Formula	Space group	System	Functional	Remark	Transition level below conduction band (0/-1) [eV]
SrSeO4	Cmcm	Cu on Sr's site	ML-HSE06	further charges may be stable	2.32
ScAlO3	C2/m	Ni on Sc's site	ML-HSE06	further charges may be stable	4.55
Ca4Al2Si2O11	C2	N on O's site	ML-HSE06	further charges may be stable	4.84
monoclinic PtLiAsS₂	P2₁	F incorporated on the S sublattice	ML-HSE06	further charges may be stable	0.86